Machine-learning estimates, not calculations

The Ge_Si substitutional defect next to one P atom in place of a host Si atom in α-quartz SiO2 was studied in ML-HSE06, where its binding energy with the Fermi level at mid-gap equals 0.09 eV. A Fe_i interstitial beside C at a N site in wurtzite GaN was studied in ML-predicted HSE06, where its binding energy (Fermi level at mid-gap) equals 1.2 eV. The O_N-Zn_B complex in BN [F-43m] was studied in estimated HSE06, where its binding energy (positive if they attract) (O_N(+1) + Zn_B(-1) → O_N–Zn_B(0)) equals 1.86 eV. Within surrogate HSE06, a complex of the Mg-on-Y substitution and the Y monovacancy at nearest-neighbour separation in bixbyite Y2O3 is found to have a binding energy associated with Mg_Y(-1) + v_Y(-3) → Mg_Y–v_Y(-4) of -0.6 eV. Within surrogate HSE06, zirconium in place of one hafnium atom next to an extra, interstitial sodium atom in o-HfO2 [Pca21] is found to have a binding energy (positive if they attract) (Zr_Hf(0) + Na_i(-1) → Zr_Hf–Na_i(-1)) of 0.34 eV. Sc on the Zr site beside B replacing a Zr atom in monoclinic ZrO2 [P21/c] was studied in ML-estimated HSE06, where its binding energy (positive if they attract) (B_Zr(-1) + Sc_Zr(-1) → B_Zr–Sc_Zr(-2)) equals 0.01 eV. Within ML-estimated HSE06, a C_i interstitial paired with a Ni_i interstitial in diamond is found to have a pair binding energy at total charge -2 of 2.98 eV. The N_i defect in the first coordination shell of a single Mg atom replacing Ga in monoclinic Ga2O3 was studied in ML-estimated HSE06, where its binding energy for all-neutral constituents equals 2.36 eV. A single Ta atom replacing Mo paired with Ga occupying one S site at nearest-neighbour distance in 2H-MoS2 [P63/mmc] was studied in surrogate HSE06, where its neutral-state association energy equals 0.8 eV. The O_Si-Co_i pair in diamond cubic Si [Fd-3m] was studied in ML-predicted HSE06, where its binding energy (positive if they attract) (between neutral defects) equals 1.6 eV. Within estimated HSE06, the Al_In-Si_In complex in zinc-blende InP [F-43m] is found to have a binding energy for E_F pinned at mid-gap of -0.06 eV. Na occupying one Cu site next to substitutional Li on the Cu site in Cu2O [Pn-3m] was studied in estimated HSE06, where its binding energy for Li_Cu(0) + Na_Cu(0) → Li_Cu–Na_Cu(0) equals 0.06 eV.